Machine-learning estimates, not calculations

* α-W(100)/rhombohedral NiS(11-20) stack: surrogate r2SCAN+rVV10 interfacial work of separation 3.93 J m-2
* tetragonal FePt(001)/cubic TbNiSb(100) stack: surrogate r2SCAN+rVV10 (remark: this method failed a lab check: work of separation) interfacial work of separation 3.28 J m-2
* orthorhombic Pt2Ge3(100)/cubic ScPt(111) stack: surrogate r2SCAN+rVV10 interfacial work of separation 3.17 J m-2
* cubic Cu3Au(111)/L12 VIr3(111) stack: surrogate r2SCAN+rVV10 interfacial work of separation 4.26 J m-2